Typical value at room temperature, ML-estimated dielectric constant of AsFeSSm: 10.7
The ML-estimated zero-frequency dielectric constant of ICl5 (iodine pentachloride) takes the value 12.
The ML-estimated static relative permittivity of H3O9V3Y2 has a value of 18.8.